(TiO2)0.574(CaO)0.4(Al2O3)0.026 glass was studied in ML-r2SCAN+rVV10 (remark: a learned potential made the glass), where its ρ equals 3.52 g/cm^3.
Within ML-r2SCAN+rVV10, amorphous Sn9Se53S38 (remark: a learned potential made the glass) is found to have a ρ of 3.58 g/cm^3.
amorphous Sc71Te29 was studied in ML-r2SCAN+rVV10 (remark: a learned potential made the glass), where its ρ equals 4.14 g/cm^3.
Si0.86Hf0.14O1.381N0.413 glass was studied in ML-r2SCAN+rVV10 (remark: a learned potential made the glass), where its ρ equals 3.37 g/cm^3.
(ZnO)0.79(SnO2)0.15(TiO2)0.06 glass was studied in ML-r2SCAN+rVV10 (remark: a learned potential made the glass), where its ρ equals 5.74 g/cm^3.
Within ML-r2SCAN+rVV10, Al26Ce6Se68 glass (at.%) (remark: a learned potential made the glass) is found to have a ρ of 4.17 g/cm^3.
Zr46In9S45 glass (at.%) was studied in ML-r2SCAN+rVV10 (remark: a learned potential made the glass), where its ρ equals 5.47 g/cm^3.
Within ML-r2SCAN+rVV10, amorphous Ta48Bi44Ti8 oxide (remark: a learned potential made the glass) is found to have a ρ of 8.05 g/cm^3.
(Ta2O5)0.675(HfO2)0.291(Al2O3)0.034 glass was studied in ML-r2SCAN+rVV10 (remark: a learned potential made the glass), where its ρ equals 7.69 g/cm^3.
Within ML-r2SCAN+rVV10, (SiO2)0.83(La2O3)0.111(Al2O3)0.058 glass (remark: a learned potential made the glass) is found to have a ρ of 3.22 g/cm^3.
Within ML-r2SCAN+rVV10, amorphous Zr96Ba4 oxide (remark: a learned potential made the glass) is found to have a ρ of 5.48 g/cm^3.
glassy Ti57Mo30Sn7W6 (at.%) was studied in ML-r2SCAN (remark: a learned potential made the glass), where its ρ equals 7.30 g/cm^3.
(TiO2)0.741(GeO2)0.201(Bi2O3)0.058 glass was studied in ML-r2SCAN+rVV10 (remark: a learned potential made the glass), where its ρ equals 4.62 g/cm^3.
Zr33Te43S24 glass (at.%) was studied in ML-r2SCAN+rVV10 (remark: a learned potential made the glass), where its ρ equals 5.15 g/cm^3.
glassy Fe89Zr2B9 (at.%) was studied in ML-r2SCAN (remark: a learned potential made the glass), where its ρ equals 7.50 g/cm^3.
Within ML-r2SCAN+rVV10, amorphous Si66Mg34 oxynitride with 14% N (remark: a learned potential made the glass) is found to have a ρ of 2.69 g/cm^3.
Within ML-r2SCAN+rVV10, Bi67S33 glass (at.%) (remark: a learned potential made the glass) is found to have a ρ of 6.95 g/cm^3.
Within ML-r2SCAN+rVV10, As4Te78S18 glass (at.%) (remark: a learned potential made the glass) is found to have a ρ of 5.26 g/cm^3.
Within ML-r2SCAN+rVV10, (SrO)0.81(Al2O3)0.19 glass (remark: a learned potential made the glass) is found to have a ρ of 4.11 g/cm^3.
Within ML-r2SCAN+rVV10, amorphous B52Fe30Hf18 oxynitride with 15% N (remark: a learned potential made the glass) is found to have a ρ of 4.67 g/cm^3.
Within ML-r2SCAN+rVV10, amorphous Al40Ta34Si21B5 oxide (remark: a learned potential made the glass) is found to have a ρ of 4.72 g/cm^3.
Within ML-r2SCAN+rVV10, amorphous In83Hf17 oxide (remark: a learned potential made the glass) is found to have a ρ of 7.36 g/cm^3.
Within ML-r2SCAN, glassy Fe88B3P9 (at.%) (remark: a learned potential made the glass) is found to have a ρ of 7.35 g/cm^3.
Within ML-r2SCAN+rVV10, amorphous La54Ti18Nb15Ta13 oxide (remark: a learned potential made the glass) is found to have a ρ of 6.00 g/cm^3.
Within ML-r2SCAN+rVV10, Ge17Se64S19 glass (at.%) (remark: a learned potential made the glass) is found to have a ρ of 3.78 g/cm^3.
Within ML-r2SCAN+rVV10, (P2O5)0.254(La2O3)0.238(TeO2)0.361(Al2O3)0.148 glass (remark: a learned potential made the glass) is found to have a ρ of 4.59 g/cm^3.
Within ML-r2SCAN+rVV10, (Ta2O5)0.6(TeO2)0.4 glass (remark: a learned potential made the glass) is found to have a ρ of 6.98 g/cm^3.
(SiO2)0.854(Li2O)0.081(CaO)0.065 glass was studied in ML-r2SCAN+rVV10 (remark: a learned potential made the glass), where its ρ equals 2.32 g/cm^3.
(ZrO2)0.701(Ta2O5)0.149(SiO2)0.149 glass was studied in ML-r2SCAN+rVV10 (remark: a learned potential made the glass), where its ρ equals 5.81 g/cm^3.
Within ML-r2SCAN+rVV10, (SnO2)0.618(ZnO)0.199(SiO2)0.136(Ga2O3)0.047 glass (remark: a learned potential made the glass) is found to have a ρ of 5.80 g/cm^3.
Within ML-r2SCAN+rVV10, amorphous Si21Pb70Se9 (remark: a learned potential made the glass) is found to have a ρ of 7.47 g/cm^3.
Sn11Ge21Si19Sb49 glass (at.%) was studied in ML-r2SCAN+rVV10 (remark: a learned potential made the glass), where its ρ equals 5.55 g/cm^3.